Properties predicted by machine learning for real and hypothetical materials (not simulated directly)

compound  space group  method  remark  result
AlLaTiON glass (30.4 at.% Al, 11.9 at.% La, 1.8 at.% Ti, 33.5 at.% O and 22.4 at.% N)  -  ML-r2SCAN  a learned potential made the glass  predicted energy gap including band tails 2.65 eV
Ca4PdCu3  Pmm2  ML-r2SCAN  -  bulk modulus 42.3 GPa